Approximate values from a learned model (not simulated directly)

| formula | functional | remark | work of separation per unit area [J/m2] |
|---|---|---|---|
| tetragonal TiAlN2 (001) [rock salt (100)] covered by cubic YH2 (111) | ML-r2SCAN+rVV10 | this method failed a lab check | 1.51 |
| orthorhombic AlGaN2 (010) [wurtzite (10-10)] covered by fcc Ni (111) | ML-r2SCAN+rVV10 | this method failed a lab check | 2.57 |
| orthorhombic perovskite YScO3 (110) covered by cubic NiAl (110) | ML-r2SCAN+rVV10 | this method failed a lab check | 1.54 |
| hexagonal Zr5Al3C (10-11) covered by cubic Nb3Sn (111) | ML-r2SCAN+rVV10 | this method failed a lab check | 3.97 |
| trigonal SiTe2 (10-10) covered by cubic V3Si (100) | ML-r2SCAN+rVV10 | this method failed a lab check | 3.00 |
| rhombohedral KPrS2 (10-14) covered by tetragonal Ga2AsP (112) [zincblende (110)] | ML-r2SCAN+rVV10 | this method failed a lab check | 0.53 |
| P63/mcm Zr5Al3C(0001) on Pm-3m NdB6(111) | ML-r2SCAN+rVV10 | this method failed a lab check | 2.63 |
| I41md TaP(001) on R-3m GeSb2Te4(0001) | ML-r2SCAN+rVV10 | this method failed a lab check | 2.40 |
| Pm-3m MgAg(110) on Imma Zn2SnO4(010) [spinel (110)] | ML-r2SCAN+rVV10 | this method failed a lab check | 2.62 |
| orthorhombic Sb2S3 (101) covered by β-Mg2Si (110) | ML-r2SCAN+rVV10 | this method failed a lab check | 1.03 |
| tetragonal PdHg (110) covered by NaCl-type ErAs (100) | ML-r2SCAN+rVV10 | this method failed a lab check | 1.47 |
| cubic CoSi2 (111) covered by CaCu5-type ThIr5 (10-10), fit 4 | ML-r2SCAN+rVV10 | this method failed a lab check | 3.94 |
| chalcopyrite CuBS2 (101) covered by cubic PtAl (111) | ML-r2SCAN+rVV10 | this method failed a lab check | 2.00 |
| face-centered cubic Ac (111) covered by orthorhombic InBr (010) | ML-r2SCAN+rVV10 | this method failed a lab check | 1.31 |
| fcc Cu (110) covered by B1 LiF (100), fit 4 | ML-r2SCAN+rVV10 | this method failed a lab check | 0.57 |
| TiO2 (110) [P42/mnm] covered by hexagonal Hf2S (10-12) | ML-r2SCAN+rVV10 | this method failed a lab check | 3.13 |
| K2TeCl6 (110) [Fm-3m] covered by orthorhombic Sr3Sn2O7 (100) | ML-r2SCAN+rVV10 | this method failed a lab check | 0.32 |
| cubic MgAl2O4 (100) covered by cubic Fe4N (110) | ML-r2SCAN+rVV10 | this method failed a lab check | 2.37 |
| CaCu5-type ThIr5 (0001) covered by B32 LiGa (100) | ML-r2SCAN+rVV10 | this method failed a lab check | 3.89 |
| Im-3m Ta(110) on Fd-3m Ca2Ta2O7(100) | ML-r2SCAN+rVV10 | this method failed a lab check | 1.91 |
| antifluorite K2S (110) covered by rhombohedral Ti2O3 (01-12) | ML-r2SCAN+rVV10 | this method failed a lab check | 0.75 |
| monoclinic Ga2Se3 (010) covered by orthorhombic InS (010) | ML-r2SCAN+rVV10 | this method failed a lab check | 0.75 |
| cubic BaSnO3 (100) covered by hexagonal YSi2 (10-10) | ML-r2SCAN+rVV10 | this method failed a lab check | 1.89 |
| Fm-3m Pt(111) on F-43m InP(111)A, fit 3 | ML-r2SCAN+rVV10 | this method failed a lab check | 2.97 |
| Fm-3m NiSi2(110) on Aem2 Bi2TeO5(100) | ML-r2SCAN+rVV10 | this method failed a lab check | 0.68 |
| Pnnm CuSe2(010) on Pm-3m ScPd3(111) | ML-r2SCAN+rVV10 | this method failed a lab check | 2.26 |
| tetragonal Ba4As2O (001) covered by hexagonal Ti2AlC (0001) | ML-r2SCAN+rVV10 | this method failed a lab check | 1.46 |
| hexagonal MoTe2 (0001) covered by orthorhombic WP2 (021) | ML-r2SCAN+rVV10 | this method failed a lab check | 0.43 |
| Fdd2 Sr3P4(100) on P4/nmm BaHI(001) | ML-r2SCAN+rVV10 | this method failed a lab check | 0.37 |
| TiO2 (110) [P42/mnm] covered by tetragonal CuAlS2 (110) | ML-r2SCAN+rVV10 | this method failed a lab check | 0.76 |
| trigonal SrSb2O6 (11-20) covered by cubic AlP (110) | ML-r2SCAN+rVV10 | this method failed a lab check | 2.06 |
| Fm-3m Co2FeAl(100) on Fm-3m TiN(100) | ML-r2SCAN+rVV10 | this method failed a lab check | 4.20 |